Estimated by a model fitted to DFT

* MnSb(10-11)/InS(010): ML-estimated r2SCAN+rVV10 (remark: this method failed a lab check: work of separation) W_sep 1.35 J/m²
* I4/mmm K2UO4(001) on P-421m AgYTe2(001): ML-estimated r2SCAN+rVV10 W_sep 0.2 J/m²